Estimated by a model fitted to DFT

We ran ML-predicted r²SCAN+rVV10 on Ga$_2$Te$_5$(121) grown on HfSe$_3$(001) and found that its work of separation is 0.24 J/m².